Within ML-r2SCAN+rVV10 with HSE06 band edges, Fm-3m Ag(100) on P-3m1 SrMg2Sb2(0001) (remark: this method failed a lab check) is found to have an electron barrier of 0.59 eV.
Within ML-r2SCAN+rVV10 with HSE06 band edges, Pnma PtSi(011) on I41/a BaMoO4(101) (remark: this method failed a lab check) is found to have an electron barrier of 0.83 eV.
Within ML-r2SCAN+rVV10 with HSE06 band edges, the NbP (101) [I4$_{1}$md]/CaGa$_{2}$As$_{2}$ (11-20) [R-3m] contact (remark: this method failed a lab check) is found to have an electron barrier of 0.73 eV.
Within ML-r2SCAN+rVV10 with HSE06 band edges, the Co$_{2}$FeSi (111) [Fm-3m]/CaMg$_{2}$Bi$_{2}$ (0001) [P-3m1] contact (remark: this method failed a lab check) is found to have an electron barrier of 0.44 eV.
Within ML-r2SCAN+rVV10 with HSE06 band edges, the Nb$_{5}$Si$_{3}$ (100) [I4/mcm]/Y$_{6}$WO$_{12}$ (10-11) [R-3] contact (remark: this method failed a lab check) is found to have an electron barrier of 0.41 eV.
Within ML-r2SCAN+rVV10 with HSE06 band edges, the TiTe$_{2}$ (0001) [P-3m1]/Ag$_{2}$SO$_{4}$ (001) [Fddd] contact (remark: this method failed a lab check) is found to have an electron barrier of 1.82 eV.
Within ML-r2SCAN+rVV10 with HSE06 band edges, Pnma Ni2Ge(001) on P-62m CaAgP(10-10) (remark: this method failed a lab check) is found to have an electron barrier of 0.12 eV.
I4/mmm NbGa3(001) on Pa-3 SrN2O6(100) was studied in ML-r2SCAN+rVV10 with HSE06 band edges (remark: this method failed a lab check), where its electron barrier equals 0.91 eV.
the Au (111) [Fm-3m]/Lu$_{2}$Ti$_{2}$O$_{7}$ (100) [Fd-3m] contact was studied in ML-r2SCAN+rVV10 with HSE06 band edges (remark: this method failed a lab check), where its electron barrier equals 1.77 eV.
Within ML-r2SCAN+rVV10 with HSE06 band edges, the NbSi$_{2}$ (10-10) [P6$_{2}$22]/GaF$_{3}$ (01-12) [R-3c] contact (remark: this method failed a lab check) is found to have an electron barrier of 1.16 eV.
Within ML-r2SCAN+rVV10 with HSE06 band edges, the Ti$_{2}$O (0001) [P-3m1]/As$_{2}$S$_{3}$ (010) [P2$_{1}$/c] contact (remark: this method failed a lab check) is found to have an electron barrier of 1.66 eV.
Within ML-r2SCAN+rVV10 with HSE06 band edges, the Ga (001) [Cmce]/Zn$_{2}$PN$_{3}$ (100) [Cmc2$_{1}$] contact (remark: this method failed a lab check) is found to have an electron barrier of 2.00 eV.
Within ML-r2SCAN+rVV10 with HSE06 band edges, the ZrB$_{2}$ (0001) [P6/mmm]/CaGa$_{4}$O$_{7}$ (110) [C2/c] contact (remark: this method failed a lab check) is found to have an electron barrier of 0.15 eV.
the Pt$_{3}$Te$_{4}$ (0001) [R-3m]/NaRhO$_{2}$ (10-14) [R-3m] contact, lattice match 3 was studied in ML-r2SCAN+rVV10 with HSE06 band edges (remark: this method failed a lab check), where its electron barrier equals 2.19 eV.
the Ti$_{3}$AlN (110) [Pm-3m]/SrZnO$_{2}$ (100) [Pnma] contact was studied in ML-r2SCAN+rVV10 with HSE06 band edges (remark: this method failed a lab check), where its electron barrier equals 0.59 eV.
the CuS$_{2}$ (100) [Pa-3]/IrSb$_{3}$ (110) [Im-3] contact was studied in ML-r2SCAN+rVV10 with HSE06 band edges (remark: this method failed a lab check), where its electron barrier equals 0.84 eV.
Within ML-r2SCAN+rVV10 with HSE06 band edges, Pmmn Ag3Sn(100) on R-3 CaMgC2O6(21-34) (remark: this method failed a lab check) is found to have an electron barrier of 3.10 eV.
Within ML-r2SCAN+rVV10 with HSE06 band edges, the ScAl$_{3}$ (100) [Pm-3m]/BaMg$_{2}$Bi$_{2}$ (0001) [P-3m1] contact (remark: this method failed a lab check) is found to have an electron barrier of 0.36 eV.
the TaC (100) [Fm-3m]/La$_{2}$O$_{3}$ (110) [Ia-3] contact was studied in ML-r2SCAN+rVV10 with HSE06 band edges (remark: this method failed a lab check), where its electron barrier equals 1.39 eV.
Pm-3m PdCu3(100) on Ia-3 Gd2O3(110) was studied in ML-r2SCAN+rVV10 with HSE06 band edges (remark: this method failed a lab check; 4f levels left out), where its electron barrier equals 2.24 eV.
Fm-3m LaBi(100) on I41/amd BaCu2O2(001), fit 2 was studied in ML-r2SCAN+rVV10 with HSE06 band edges (remark: this method failed a lab check), where its electron barrier equals 0.57 eV.
P63/mmc Hf3Al3C5(0001) on Pm-3m SrZrO3(110) was studied in ML-r2SCAN+rVV10 with HSE06 band edges (remark: this method failed a lab check), where its electron barrier equals 0.56 eV.
the Hf (10-11) [P6$_{3}$/mmc]/GaAs (110) [F-43m] contact was studied in ML-r2SCAN+rVV10 with HSE06 band edges (remark: this method failed a lab check), where its electron barrier equals 0.53 eV.
Within ML-r2SCAN+rVV10 with HSE06 band edges, the TaAs$_{2}$ (20-1) [C2/m]/ZrGeTe$_{4}$ (010) [Cmc2$_{1}$] contact (remark: this method failed a lab check) is found to have an electron barrier of 0.49 eV.
Within ML-r2SCAN+rVV10 with HSE06 band edges, the DyH$_{2}$ (111) [Fm-3m]/Y$_{2}$O$_{3}$ (110) [Ia-3] contact (remark: this method failed a lab check; 4f levels left out) is found to have an electron barrier of 1.22 eV.
the Ti (10-11) [P6$_{3}$/mmc]/CaZn$_{2}$P$_{2}$ (0001) [P-3m1] contact was studied in ML-r2SCAN+rVV10 with HSE06 band edges (remark: this method failed a lab check), where its electron barrier equals 0.64 eV.
P4/mmm TiAl(110) on P63/mmc MoSe2(0001) was studied in ML-r2SCAN+rVV10 with HSE06 band edges (remark: this method failed a lab check), where its electron barrier equals 0.50 eV.
Within ML-r2SCAN+rVV10 with HSE06 band edges, Pa-3 CoS2(100) on Cmce FeSi2(010) (remark: this method failed a lab check) is found to have an electron barrier of 1.10 eV.
Within ML-r2SCAN+rVV10 with HSE06 band edges, the Ca (111) [Fm-3m]/GaN (10-10) [P6$_{3}$mc] contact, lattice match 2 (remark: this method failed a lab check) is found to have an electron barrier of 1.12 eV.
Within ML-r2SCAN+rVV10 with HSE06 band edges, Pm-3m CoAl(110) on F-43m TbNiSb(110) (remark: this method failed a lab check; 4f levels left out) is found to have an electron barrier of 0.09 eV.
I4/mmm In(110) on Fm-3m Xe(100) was studied in ML-r2SCAN+rVV10 with HSE06 band edges (remark: this method failed a lab check), where its electron barrier equals 2.82 eV.
Within ML-r2SCAN+rVV10 with HSE06 band edges, the NdSb (100) [Fm-3m]/GaGeTe (0001) [R-3m] contact (remark: this method failed a lab check; 4f levels left out) is found to have an electron barrier of 0.21 eV.